# Estimates from a network trained on simulations for real and hypothetical materials

Within ML-r2SCAN meta-GGA, the (20-21) surface of Zn3Ga6Te4Se8 [P-3m1] is found to have a valence band maximum below the vacuum level of 5.66 eV. The (100) face of orthorhombic B₂Ca₂S₅ [Pbca, No. 61] was studied in ML-r2SCAN meta-GGA, where its valence band maximum below the vacuum level equals 5.82 eV. Within ML-r2SCAN meta-GGA, the (0001) face of hexagonal CsLiO₂ [P6₃/mmc, No. 194] is found to have a valence band maximum below the vacuum level of 1.93 eV. Within ML-r2SCAN meta-GGA, the (130) face of orthorhombic Ca₂O₄Sn [Imma, No. 74] is found to have a valence band maximum below the vacuum level of 4.78 eV. The (112) face of tetragonal B₂MoO₅ [I4₁/amd, No. 141] was studied in ML-r2SCAN meta-GGA, where its valence band maximum below the vacuum level equals 5.90 eV. The (11-20) surface of La3BeAlS7 [P63] was studied in ML-r2SCAN meta-GGA, where its valence band maximum below the vacuum level equals 4.53 eV. Within ML-r2SCAN+U, the (0001) face of trigonal B₂Ge₂Ni₂O₉ [P3̄c1, No. 165] is found to have a valence band maximum below the vacuum level of 5.97 eV. Within ML-r2SCAN+rVV10, the (101) surface of Mg2PN3 [P42/mnm] is found to have a valence band maximum below the vacuum level of 4.60 eV. The (112̄0) face of rhombohedral CKN [R3m, No. 160] was studied in ML-r2SCAN meta-GGA, where its valence band maximum below the vacuum level equals 6.18 eV. The (0001) face of trigonal Ba₆O₁₈PtTi₅ [P3m1, No. 156] was studied in ML-r2SCAN meta-GGA, where its valence band maximum below the vacuum level equals 4.12 eV. Within ML-r2SCAN meta-GGA, the (100) face of orthorhombic Sc₂Se₄Sn [Pnma, No. 62] is found to have a valence band maximum below the vacuum level of 5.18 eV. Within ML-r2SCAN meta-GGA, the (211) face of tetragonal Cs₂Li₂O₄Ti [P4₂/mcm, No. 132] is found to have a valence band maximum below the vacuum level of 3.80 eV. The (011̄3) face of trigonal B₂InO₆Sc [P3̄m1, No. 164] was studied in ML-r2SCAN meta-GGA, where its valence band maximum below the vacuum level equals 6.96 eV. The (011̄8) face of rhombohedral Cd₃S₄V [R3̄m, No. 166] was studied in ML-r2SCAN+rVV10, where its valence band maximum below the vacuum level equals 4.35 eV. Within ML-r2SCAN meta-GGA, the (100) face of tetragonal AgK₂NbO₄ [P4/mmm, No. 123] is found to have a valence band maximum below the vacuum level of 3.41 eV. The (111) surface of LiTl2FeF6 [Fm-3m] was studied in ML-r2SCAN meta-GGA, where its valence band maximum below the vacuum level equals 6.06 eV.